Estimates, from a fitted model

For each compound: ML-estimated highest phonon frequency [cm^-1]; ML-estimated Young's modulus [gigapascals]; ML-estimated Debye temperature [kelvin]; ML-estimated bulk modulus [GPa]; ML-estimated thermal conductivity [W/m·K]
ErGeClO3 827 110 362 104 3.91
F3 Li1 Mg1 541 120 634 85 6.8
Cl10 H1 P1 Pb2 1065 18 152 17.4 0.461
Au1 C2 Ni1 1358 150 311 148 20.0
Cl2 O6 Zn1 (space group P212121) 1107 32 269 19.9 1.61
CoGeIn3 251 100 243 78 11.2
K1 P2 Se6 V1 498 25 161 20.7 1.20
Hf2 Na4 O15 Te3 853 170 465 115 2.00